# Approximate values from a learned model for real and hypothetical materials (not calculations)

When the AlGaAs$_{2}$(110)–Ni$_{3}$Si interface is calculated with ML-r2SCAN with HSE06 band edges (remark: this method failed a lab check), the Φ$_{Bn}$ is 0.80 eV. We ran ML-r2SCAN+rVV10 on a CoGa(110)/Pb(100) stack (remark: this method failed a lab check) and found that its interfacial work of separation is 1.71 J/m2. When Ir(111) on HfC(110) (rock salt structure) is calculated with ML-r2SCAN+rVV10 (remark: this method failed a lab check), the interfacial work of separation is 5.10 J/m2. When an In$_{0.3125}$Al$_{0.6875}$As$_{0.1875}$Sb$_{0.8125}$/InAs heterostructure, (001) orientation, at the in-plane lattice constant of InSb is calculated with ML-HSE06 + spin-orbit coupling (remark: this method failed a lab check), the E$_{c}$(InAs) - E$_{c}$(In$_{0.3125}$Al$_{0.6875}$As$_{0.1875}$Sb$_{0.8125}$) is -1.22 eV. We ran ML-DFT (r2SCAN) on WHf$_{3}$N$_{6}$ (P$\bar{3}$m1) and found that its estimated band gap E$_{g}$ is 1.22 eV. We ran an ML model of a dielectric-dependent hybrid + spin-orbit coupling on a β-(Al$_{0.75}$In$_{0.25}$)$_{2}$O$_{3}$/β-(Al$_{0.625}$Ga$_{0.375}$)$_{2}$O$_{3}$ heterostructure, (010) orientation, at the in-plane lattice constant of β-In$_{0.25}$Ga$_{1.75}$O$_{3}$ (remark: this method failed a lab check) and found that its E$_{c}$(β-Al$_{1.25}$Ga$_{0.75}$O$_{3}$) - E$_{c}$(β-Al$_{1.5}$In$_{0.5}$O$_{3}$) is 0.38 eV. When Zr on La's site in La5O2NS4 (C2/m) is calculated with ML-hybrid DFT (HSE06) (remark: further charges may be stable), the ε(0/+) − E$_{v}$ is 2.13 eV. When non-crystalline Te$_{0.76}$La$_{0.24}$O$_{1.88}$ is calculated with ML-DFT (r2SCAN) (remark: a learned potential made the glass), the estimated band gap including tail states is 2.62 eV. When Y$_{7}$AlTe$_{4}$Ru$_{2}$ (R$\bar{3}$m) is calculated with ML-r2SCAN+rVV10 (remark: without LO-TO splitting), the highest phonon wavenumber at q = 0 (without LO–TO splitting) is 260 1/cm. When the interface between NbRu and amorphous HfO$_{2}$ is calculated with ML-DFT (r2SCAN) (remark: a learned potential made the glass; this method failed a lab check), the eWF is 3.93 eV. When the Re(10$\bar{1}$0)/single-layer ZrSe$_{2}$ contact is calculated with ML-r2SCAN+rVV10 with HSE06 band edges (remark: this method failed a lab check), the Φ$_{Bn}$ is 0.43 eV. We ran ML-DFT (r2SCAN) on SrNiGa$_{2}$ (Cmcm) and found that its plasma frequency is 4.47 eV. When Ga$_{6}$Te$_{2}$Se (C2/m) is calculated with ML-DFT (r2SCAN), the bulk resistivity at room temperature is 55 uOhm cm. We ran ML-r2SCAN+rVV10 with HSE06 band edges on P63/mcm Zr5Al3C(0001) on Pnma Sr2Sn(100) (remark: this method failed a lab check) and found that its Φ$_{Bn}$ is 0.15 eV. When amorphous Al63Mg23Sr14 oxide is calculated with ML-r2SCAN+rVV10 (remark: a learned potential made the glass), the Young's modulus E is 113 GPa. We ran ML-r2SCAN+rVV10 with HSE06 band edges on the BeF$_{2}$(10$\bar{1}$0)/Ge(111) interface and found that its E$_{v}$(BeF$_{2}$) - E$_{v}$(Ge) is -6.89 eV.